Machine-learning estimates, not calculations

monoclinic HfO2 in P21/c, N on O's site next to interstitial N by estimated HSE06 (remark: shallow levels aren't counted) → transition level ε(+1/0) measured down from the CBM 3.27 eV
4H-SiC in P63mc, Y on Si's site next to interstitial Cu by surrogate HSE06 (remark: shallow levels aren't counted) → transition level ε(+1/0) measured from the VBM 0.42 eV
wurtzite AlN, defect pair of Ca incorporated on the Al sublattice and Te incorporated on the N sublattice (Ca_Al–Te_N) by ML-HSE06 (remark: shallow levels aren't counted) → transition level ε(0/-1) measured from the VBM 5.51 eV
alpha-Al2O3 in R-3c, C on Al's site next to Lu on Al's site by ML-HSE06 (remark: shallow levels aren't counted) → transition level ε(-4/-5) measured from the VBM 6.88 eV